Surrogate-model predictions

ML-predicted r²SCAN+rVV10 run on P3221 SiO2(10-10) on R-3 ZnPtF6(01-12) finished: ideal work of separation = 3.02 J/m2
ML-predicted r²SCAN+rVV10 run on MgB2 (0001) [P6/mmm]/Li (110) [Im-3m] interface finished: ideal work of separation = 3.83 J/m2